# Properties predicted by machine learning for possibly hypothetical materials (not simulated directly)

## Pd(001) on YB-ended YB2(11−21) (aluminium diboride structure)
ML-r²SCAN+rVV10 results
remark: this method failed a lab check
work of separation: 4.25 J/m²

## Cu₃Au(111)/B-terminated titanium diboride (0001) (aluminium diboride type) interface
ML-r²SCAN+rVV10 results
remark: this method failed a lab check
work of separation: 3.57 J/m²

## CuZn(110)/N-terminated ditantalum nitride (1̄21̄1) (ε-Fe2N type) interface
ML-r²SCAN+rVV10 results
remark: this method failed a lab check
work of separation: 2.65 J/m²

## copper(001)/Y-terminated yttrium diboride (0001) (aluminium diboride type) interface
ML-r²SCAN+rVV10 results
remark: this method failed a lab check
work of separation: 3.19 J/m²